Approximate values from a learned model for materials that may not exist (not first-principles results):

ML-r2SCAN+rVV10 predicts that the TiN(110)–InSe monolayer interface has an unrelaxed work of adhesion of 2.4 J/m².
ML-r2SCAN+rVV10 gives the VN(100)–GaS monolayer interface an unrelaxed work of adhesion of 0.5 J/m².